Machine-learning estimates, not calculations

When C on Al's site next to interstitial C in α-Al2O3 (R-3c) is calculated with estimated hybrid DFT (HSE06) (remark: shallow levels aren't counted), the ε(-/3-) − Ev is 5.75 eV.